Estimated by a model fitted to DFT

Formula, Method, Work of separation [J/m²]
C49 ZrSi2(010) on a cubic Sc3InN(110) substrate, ML-estimated r2SCAN+rVV10, 2.73